Learned estimates of DFT results for materials that may not exist (not first-principles results)

BaLaYZrO6 [C2/m, No. 12]
functional: ML-r²SCAN
total (electronic + ionic) dielectric constant: 35.5

amorphous Ba74Ir26 oxynitride with 16% N
functional: ML-r2SCAN+rVV10
remark: a learned potential made the glass
formation energy: -2.20 eV atom⁻¹

film of amorphous Si0.6Ta0.4As1.6 on gallium nitride
functional: ML-r2SCAN with hybrid band edges
remark: a learned potential made the glass; this method failed a lab check
conduction-edge offset (barrier for electrons): 0.95 eV

P-31m CdAs2O6(10-10) on P21/c XeF3(11-1)
functional: ML-r2SCAN+rVV10 with HSE06 band edges
valence-band offset (CdAs2O6 minus XeF3): -0.57 eV

B1 lithium hydride (100) covered by anti-ThCr2Si2-type Gd2BiO2(001)
functional: ML-r2SCAN+rVV10 with HSE06 band edges
remark: this method failed a lab check; 4f levels left out
n-type Schottky barrier height: 1.27 eV

tetragonal silver aluminum selenide (101) on orthorhombic Ag3PSe4(010)
functional: ML-r2SCAN+rVV10 with HSE06 band edges
valence-band offset (AgAlSe2 minus Ag3PSe4): -0.30 eV

glassy Al18.5Si15.7Sr5.1O53.4N7.3
functional: ML-r²SCAN
remark: a learned potential made the glass
estimated energy gap including band tails: 3.65 eV

Fm-3m CaF2(110) on Pbcn CaNb2O6(100)
functional: ML-r2SCAN+rVV10
remark: this method failed a lab check
W_sep: 1.38 J/m^2

CaNi4P3 (100) [Pnma, No. 62]
functional: an ML model of the study of adsorption in HSE06+D4 (starting from r2SCAN's structures)
ΔE_ads(OH) at the HSE06-D4 level: -1.11 eV

Er3FeGaS7 [P63, No. 173]
functional: ML-r²SCAN
remark: without LO-TO splitting
ω_max(Γ): 396 cm^-1

amorphous hafnium oxide/crystalline Nb3Y interface, with 4.5 interfacial O atoms per nm²
functional: ML-r²SCAN
remark: a learned potential made the glass
work of adhesion Wad for rigid separation: 3.35 J/m^2

Cs2LiInF6 [Fm-3m], F vacancy
functional: ML-DD-RSH-CAM
remark: further charges may be stable
ε(0/-1) − Ev: 8.86 eV

Ba8Hg8OS15 [P1]
functional: ML-HSEsol
estimated band gap: 2.92 eV

amorphous Co63Si37 oxide
functional: ML-r2SCAN with HSE06's shift
remark: a learned potential made the glass; this method failed a lab check
estimated Tauc optical gap: 4.09 eV

film of YSn3 on indium phosphide (100)
functional: ML-r²SCAN
interfacial energy: -0.06 J/m^2

glassy La41.5Zr2.6O32.4N23.5
functional: ML-r2SCAN+rVV10
remark: a learned potential made the glass
formation energy: -2.64 eV atom⁻¹

MnZnBrClF2 [P-1, No. 2]
functional: ML-r²SCAN
high-frequency dielectric constant: 2.98

glassy Al-Bi-Y-Ca-O (cation ratio Al:Bi:Y:Ca = 59:17:16:8)
functional: ML-r2SCAN with HSE06's shift
remark: a learned potential made the glass; this method failed a lab check
estimated Tauc optical gap: 4.26 eV

film of Ta3Au on Cd2SeTe(110)
functional: ML-r²SCAN
interfacial energy: 0.93 J/m^2

Pb0.5Sr0.5SnO3–strontium stannate heterointerface (substrate: YInO3(001))
functional: an ML model of a dielectric-dependent hybrid with spin–orbit coupling
remark: this method failed a lab check
conduction-band offset (SrSnO3 minus Sr0.5Pb0.5SnO3): -0.09 eV

L12 NbRh3, neutral missing Rh atom (v_Rh), Rh-rich
functional: ML-r²SCAN
defect formation enthalpy ΔHf: 2.87 eV

Ca2BiTaO6 [C2/m, No. 12]
functional: ML-r²SCAN
electron effective mass: 0.69 m₀

Sc2Rh3As3 [Immm, No. 71]
functional: ML-r²SCAN
estimated band gap: 0.00 eV

glassy germanium-arsenic-antimony-sulfur (6 at.% Ge, 12 at.% As, 19 at.% Sb and 63 at.% S)
functional: ML-r2SCAN with HSE06's shift
remark: a learned potential made the glass; this method failed a lab check
estimated Tauc optical gap: 2.09 eV

Eu2NiB2Te4Pd8 [C2/m]
functional: ML-r²SCAN
ΔEf: -0.55 eV atom⁻¹

PrTiPd (012) [Pnma, No. 62]
functional: ML-BEEF-vdW, on RPBE's structures
energy of adsorption Ead of hydrogen at the BEEF-vdW level: -0.85 eV

film of TaPt3 on aluminum nitride (10-10)
functional: ML-r2SCAN with HSE06 band edges
remark: this method failed a lab check
n-type Schottky barrier height: 2.88 eV

Sm2Zn17 [R-3m]
functional: ML-r²SCAN
modulus of rigidity: 64 GPa

RbNiF3 [P63/mmc, No. 194]
functional: ML-r2SCAN+U and HSE06
total (electronic + ionic) dielectric constant: 5.86

R32 Ni3S2(01-12) on R-3m SrZrN2(10-14)
functional: ML-r2SCAN+rVV10 with HSE06 band edges
remark: this method failed a lab check
n-type Schottky barrier height: 0.15 eV

glassy germanium-tellurium-selenium (17 at.% Ge, 11 at.% Te and 72 at.% Se)
functional: ML-r2SCAN+rVV10
remark: a learned potential made the glass
formation energy: -0.06 eV atom⁻¹

bilayer CrPSe4
functional: ML-r2SCAN+rVV10
remark: this method failed a lab check
work of separation W_sep: 0.266 J/m^2